Neural-network predictions for possibly hypothetical materials:

According to ML-HSE06 + spin-orbit coupling, Al0.5625Ga0.4375As/Hg0.0625Zn0.9375Se on ZnSe(001) (remark: this method failed a lab check) has a barrier height for electrons going from Al$_{0.5625}$Ga$_{0.4375}$As to Hg$_{0.0625}$Zn$_{0.9375}$Se of -0.47 eV.

At the ML-HSE06 + spin-orbit coupling level, an Al$_{x}$Ga$_{1-x}$P (x = 0.9375)/In$_{0.3125}$Al$_{0.25}$Ga$_{0.4375}$As$_{0.25}$P$_{0.75}$ heterostructure, (110) orientation, at the in-plane lattice constant of GaAs (remark: this method failed a lab check) shows a barrier height for electrons going from Al$_{0.9375}$Ga$_{0.0625}$P to In$_{0.3125}$Al$_{0.25}$Ga$_{0.4375}$As$_{0.25}$P$_{0.75}$ of 0.45 eV.

At the ML-HSE06 + spin-orbit coupling level, a Si$_{1-x}$Ge$_{x}$ (x = 0.46875)/Si$_{0.46875}$Ge$_{0.40625}$Sn$_{0.125}$ heterostructure, (110) orientation, at the in-plane lattice constant of Ge (remark: this method failed a lab check) shows a barrier height for electrons going from Si$_{0.53125}$Ge$_{0.46875}$ to Si$_{0.46875}$Ge$_{0.40625}$Sn$_{0.125}$ of 0.03 eV.

At the ML-HSE06 + spin-orbit coupling level, In0.3125Al0.6875N/In0.125Al0.4375Ga0.4375N on AlN(0001) (remark: this method failed a lab check) shows a barrier height for electrons going from In$_{0.3125}$Al$_{0.6875}$N to In$_{0.125}$Al$_{0.4375}$Ga$_{0.4375}$N of 0.37 eV.

According to ML-HSE06 + spin-orbit coupling, an In$_{x}$Ga$_{1-x}$As (x = 0.3125)/Hg$_{0.375}$Zn$_{0.125}$Cd$_{0.5}$S$_{0.5}$Se$_{0.5}$ heterostructure, (110) orientation, at the in-plane lattice constant of GaAs$_{0.875}$Sb$_{0.125}$ (remark: this method failed a lab check) has a barrier height for electrons going from In$_{0.3125}$Ga$_{0.6875}$As to Hg$_{0.375}$Zn$_{0.125}$Cd$_{0.5}$S$_{0.5}$Se$_{0.5}$ of -0.52 eV.

According to ML-HSE06 + spin-orbit coupling, an Al$_{0.0625}$Ga$_{0.9375}$As$_{0.5}$Sb$_{0.5}$/Al$_{x}$Ga$_{1-x}$As (x = 0.5) heterostructure, (110) orientation, at the in-plane lattice constant of InP (remark: this method failed a lab check) has a barrier height for electrons going from Al$_{0.0625}$Ga$_{0.9375}$As$_{0.5}$Sb$_{0.5}$ to Al$_{0.5}$Ga$_{0.5}$As of 0.00 eV.

At the ML-HSE06 + spin-orbit coupling level, an AlSb/In$_{0.1875}$Al$_{0.8125}$As$_{0.625}$Sb$_{0.375}$ heterostructure, (001) orientation, at the in-plane lattice constant of InP (remark: this method failed a lab check) shows a barrier height for electrons going from AlSb to In$_{0.1875}$Al$_{0.8125}$As$_{0.625}$Sb$_{0.375}$ of 0.08 eV.

According to ML-HSE06 + spin-orbit coupling, an In$_{x}$Al$_{1-x}$As (x = 0.4375)/Al$_{0.875}$Ga$_{0.125}$As$_{0.25}$Sb$_{0.75}$ heterostructure, (001) orientation, at the in-plane lattice constant of InP (remark: this method failed a lab check) has a barrier height for electrons going from In$_{0.4375}$Al$_{0.5625}$As to Al$_{0.875}$Ga$_{0.125}$As$_{0.25}$Sb$_{0.75}$ of 0.34 eV.

According to ML-HSE06 + spin-orbit coupling, an In$_{x}$Ga$_{1-x}$As (x = 0.5)/Al$_{0.375}$Ga$_{0.625}$As$_{0.4375}$Sb$_{0.5625}$ heterostructure, (001) orientation, at the in-plane lattice constant of InP (remark: this method failed a lab check) has a barrier height for electrons going from In$_{0.5}$Ga$_{0.5}$As to Al$_{0.375}$Ga$_{0.625}$As$_{0.4375}$Sb$_{0.5625}$ of 0.85 eV.

According to ML-HSE06 + spin-orbit coupling, an In$_{0.3125}$Al$_{0.5625}$Ga$_{0.125}$P/GaAs$_{1-x}$P$_{x}$ (x = 0.9375) heterostructure, (001) orientation, at the in-plane lattice constant of GaAs (remark: this method failed a lab check) has a barrier height for electrons going from In$_{0.3125}$Al$_{0.5625}$Ga$_{0.125}$P to GaAs$_{0.0625}$P$_{0.9375}$ of 0.01 eV.

According to ML-HSE06 + spin-orbit coupling, an Al$_{x}$Ga$_{1-x}$As (x = 0.1875)/In$_{x}$Al$_{1-x}$P (x = 0.3125) heterostructure, (001) orientation, at the in-plane lattice constant of In$_{0.75}$Al$_{0.25}$As (remark: this method failed a lab check) has a barrier height for electrons going from Al$_{0.1875}$Ga$_{0.8125}$As to In$_{0.3125}$Al$_{0.6875}$P of 0.22 eV.

According to ML-HSE06 + spin-orbit coupling, In0.1875Al0.125Ga0.6875As/Al0.625Ga0.375As0.1875P0.8125 on GaAs(001) (remark: this method failed a lab check) has a barrier height for electrons going from In$_{0.1875}$Al$_{0.125}$Ga$_{0.6875}$As to Al$_{0.625}$Ga$_{0.375}$As$_{0.1875}$P$_{0.8125}$ of -0.01 eV.

According to ML-HSE06 + spin-orbit coupling, an In$_{0.25}$Al$_{0.0625}$Ga$_{0.6875}$Sb/In$_{0.5}$Ga$_{0.5}$As$_{0.4375}$Sb$_{0.5625}$ heterostructure, (001) orientation, at the in-plane lattice constant of InAs (remark: this method failed a lab check) has a barrier height for electrons going from In$_{0.25}$Al$_{0.0625}$Ga$_{0.6875}$Sb to In$_{0.5}$Ga$_{0.5}$As$_{0.4375}$Sb$_{0.5625}$ of -0.46 eV.

At the ML-HSE06 + spin-orbit coupling level, an In$_{0.1875}$Ga$_{0.8125}$As$_{0.25}$Sb$_{0.75}$/InP heterostructure, (001) orientation, at the in-plane lattice constant of GaSb (remark: this method failed a lab check) shows a barrier height for electrons going from In$_{0.1875}$Ga$_{0.8125}$As$_{0.25}$Sb$_{0.75}$ to InP of -0.08 eV.

At the ML-HSE06 + spin-orbit coupling level, Si0.125Ge0.875/In0.6875Ga0.3125As0.3125P0.6875 on GaSb(001) (remark: this method failed a lab check) shows a barrier height for electrons going from Si$_{0.125}$Ge$_{0.875}$ to In$_{0.6875}$Ga$_{0.3125}$As$_{0.3125}$P$_{0.6875}$ of 0.22 eV.

At the ML-HSE06 + spin-orbit coupling level, In0.0625Ga0.9375Sb/GaAs0.8125Sb0.1875 on GaAs(001) (remark: this method failed a lab check) shows a barrier height for electrons going from In$_{0.0625}$Ga$_{0.9375}$Sb to GaAs$_{0.8125}$Sb$_{0.1875}$ of -0.12 eV.

At the ML-HSE06 + spin-orbit coupling level, In0.0625Al0.9375Sb/In0.4375Al0.5625As on InP(001) (remark: this method failed a lab check) shows a barrier height for electrons going from In$_{0.0625}$Al$_{0.9375}$Sb to In$_{0.4375}$Al$_{0.5625}$As of -0.28 eV.

According to ML-HSE06 + spin-orbit coupling, In0.9375Ga0.0625P/Zn0.25Mg0.75S on InP(110) (remark: this method failed a lab check) has a barrier height for electrons going from In$_{0.9375}$Ga$_{0.0625}$P to Zn$_{0.25}$Mg$_{0.75}$S of 0.59 eV.

At the ML-HSE06 + spin-orbit coupling level, In0.1875Ga0.8125As/GaAs0.625P0.375 on Si0.75Ge0.25(001) (remark: this method failed a lab check) shows a barrier height for electrons going from In$_{0.1875}$Ga$_{0.8125}$As to GaAs$_{0.625}$P$_{0.375}$ of 0.34 eV.

At the ML-HSE06 + spin-orbit coupling level, an AlAs/Al$_{0.125}$Ga$_{0.875}$As$_{0.5625}$Sb$_{0.4375}$ heterostructure, (001) orientation, at the in-plane lattice constant of InP (remark: this method failed a lab check) shows a barrier height for electrons going from AlAs to Al$_{0.125}$Ga$_{0.875}$As$_{0.5625}$Sb$_{0.4375}$ of -0.03 eV.

At the ML-HSE06 + spin-orbit coupling level, an In$_{x}$Ga$_{1-x}$As (x = 0.3125)/In$_{0.4375}$Al$_{0.4375}$Ga$_{0.125}$As$_{0.3125}$P$_{0.6875}$ heterostructure, (001) orientation, at the in-plane lattice constant of GaAs (remark: this method failed a lab check) shows a barrier height for electrons going from In$_{0.3125}$Ga$_{0.6875}$As to In$_{0.4375}$Al$_{0.4375}$Ga$_{0.125}$As$_{0.3125}$P$_{0.6875}$ of 0.54 eV.

At the ML-HSE06 + spin-orbit coupling level, Zn0.1875Mg0.8125S0.5625Se0.4375/Zn0.8125Mg0.1875S0.25Se0.75 on ZnS(001) (remark: this method failed a lab check) shows a barrier height for electrons going from Zn$_{0.1875}$Mg$_{0.8125}$S$_{0.5625}$Se$_{0.4375}$ to Zn$_{0.8125}$Mg$_{0.1875}$S$_{0.25}$Se$_{0.75}$ of -0.09 eV.

At the ML-HSE06 + spin-orbit coupling level, a Hg$_{x}$Zn$_{1-x}$Se (x = 0.1875)/Zn$_{0.9375}$Mg$_{0.0625}$S$_{0.3125}$Se$_{0.6875}$ heterostructure, (001) orientation, at the in-plane lattice constant of MgSe (remark: this method failed a lab check) shows a barrier height for electrons going from Hg$_{0.1875}$Zn$_{0.8125}$Se to Zn$_{0.9375}$Mg$_{0.0625}$S$_{0.3125}$Se$_{0.6875}$ of 0.47 eV.

At the ML-HSE06 + spin-orbit coupling level, an In$_{x}$Ga$_{1-x}$As (x = 0.25)/In$_{0.8125}$Al$_{0.0625}$Ga$_{0.125}$As$_{0.5}$P$_{0.5}$ heterostructure, (110) orientation, at the in-plane lattice constant of InP (remark: this method failed a lab check) shows a barrier height for electrons going from In$_{0.25}$Ga$_{0.75}$As to In$_{0.8125}$Al$_{0.0625}$Ga$_{0.125}$As$_{0.5}$P$_{0.5}$ of 0.22 eV.

At the ML-HSE06 + spin-orbit coupling level, an In$_{0.3125}$Al$_{0.3125}$Ga$_{0.375}$As$_{0.75}$Sb$_{0.25}$/GaAs$_{1-x}$Sb$_{x}$ (x = 0.625) heterostructure, (001) orientation, at the in-plane lattice constant of InP (remark: this method failed a lab check) shows a barrier height for electrons going from In$_{0.3125}$Al$_{0.3125}$Ga$_{0.375}$As$_{0.75}$Sb$_{0.25}$ to GaAs$_{0.375}$Sb$_{0.625}$ of 0.09 eV.

At the ML-HSE06 + spin-orbit coupling level, a MgSe$_{1-x}$Te$_{x}$ (x = 0.75)/MgS$_{1-x}$Se$_{x}$ (x = 0.8125) heterostructure, (001) orientation, at the in-plane lattice constant of CdTe (remark: this method failed a lab check) shows a barrier height for electrons going from MgSe$_{0.25}$Te$_{0.75}$ to MgS$_{0.1875}$Se$_{0.8125}$ of -0.40 eV.

According to ML-HSE06 + spin-orbit coupling, an In$_{0.0625}$Al$_{0.75}$Ga$_{0.1875}$N/Al$_{x}$Ga$_{1-x}$N (x = 0.875) heterostructure, (0001) orientation, at the in-plane lattice constant of Al$_{0.625}$Ga$_{0.375}$N (remark: this method failed a lab check) has a barrier height for electrons going from In$_{0.0625}$Al$_{0.75}$Ga$_{0.1875}$N to Al$_{0.875}$Ga$_{0.125}$N of 0.50 eV.

According to ML-HSE06 + spin-orbit coupling, In0.875Al0.125As/Al0.5Ga0.5As0.4375Sb0.5625 on In0.375Al0.625As(001) (remark: this method failed a lab check) has a barrier height for electrons going from In$_{0.875}$Al$_{0.125}$As to Al$_{0.5}$Ga$_{0.5}$As$_{0.4375}$Sb$_{0.5625}$ of 1.00 eV.

At the ML-HSE06 + spin-orbit coupling level, an Al$_{0.1875}$Ga$_{0.8125}$As$_{0.8125}$P$_{0.1875}$/GaAs$_{1-x}$P$_{x}$ (x = 0.3125) heterostructure, (001) orientation, at the in-plane lattice constant of InAs$_{0.5625}$P$_{0.4375}$ (remark: this method failed a lab check) shows a barrier height for electrons going from Al$_{0.1875}$Ga$_{0.8125}$As$_{0.8125}$P$_{0.1875}$ to GaAs$_{0.6875}$P$_{0.3125}$ of -0.08 eV.

According to ML-HSE06 + spin-orbit coupling, a Zn$_{x}$Mg$_{1-x}$Se (x = 0.75)/Si$_{1-x}$Ge$_{x}$ (x = 0.21875) heterostructure, (110) orientation, at the in-plane lattice constant of ZnS (remark: this method failed a lab check) has a barrier height for electrons going from Zn$_{0.75}$Mg$_{0.25}$Se to Si$_{0.78125}$Ge$_{0.21875}$ of -0.27 eV.

According to ML-HSE06 + spin-orbit coupling, CdS0.9375Se0.0625/InAs on In0.375Al0.625As(001) (remark: this method failed a lab check) has a barrier height for electrons going from CdS$_{0.9375}$Se$_{0.0625}$ to InAs of -0.21 eV.

At the ML-HSE06 + spin-orbit coupling level, a Cd$_{x}$Mg$_{1-x}$Se (x = 0.8125)/Al$_{x}$Ga$_{1-x}$Sb (x = 0.375) heterostructure, (001) orientation, at the in-plane lattice constant of GaSb (remark: this method failed a lab check) shows a barrier height for electrons going from Cd$_{0.8125}$Mg$_{0.1875}$Se to Al$_{0.375}$Ga$_{0.625}$Sb of 0.86 eV.